A fitted model's guesses for known or invented materials (not simulated directly)

indium boride (In3B13) (Pmm2) by ML-r²SCAN => bare plasma frequency ωpl 3.86 eV
gallium lithium nitride (Ga3LiN4) (Cmc21) by ML-HSE => estimated band gap 2.94 eV
Ni5AgSn intermetallic (P4/mmm) by ML-r²SCAN => room-temperature resistivity 11.3 μΩ cm
Os3V on amorphous ZrO2 by ML-r²SCAN (remark: a learned potential made the glass) => W_sep (unrelaxed) 2.81 J/m^2
barium lead lanthanum oxide (Ba2PbLa6O12) (R-3) by ML-r²SCAN => r2SCAN-calculated ε_inf 4.43
CaSnO3/PbHf0.5Ti0.5O3 interface, strained to PbHf0.5Ti0.5O3 (001) by an ML model of a dielectric-dependent hybrid + SOC (remark: this method failed a lab check) => conduction band discontinuity ΔEc (positive if higher in PbHf0.5Ti0.5O3) 0.17 eV
HfZrTiBi3 intermetallic (P-6m2), (11-20) surface plane by ML-r²SCAN => work function φ 4.15 eV
platinum (Pt), isolated Mn impurity by ML-r²SCAN => heat of solution ΔH_sol from the pure element -2.15 eV